Machine-learning estimates, not calculations

α-Ga(111)/β-KBiS2(10-14) interface | ML-r2SCAN+rVV10 (remark: this method failed a lab check: work of separation) | work of separation: 0.8 J/m²
I4/m Nb5Se4(100) on Pm-3m ScAl3(110) | ML-r2SCAN+rVV10 | work of separation: 1.2 J/m²
tetragonal TaMoN(001)/chalcopyrite AgAlTe2(110) interface | ML-r2SCAN+rVV10 (remark: this method failed a lab check: work of separation) | work of separation: 0.9 J/m²
Cu(001) bonded to CeO2(110) | ML-r2SCAN+rVV10 (remark: this method failed a lab check: a work of adhesion's change between two substrates) | work of separation: 1.3 J/m²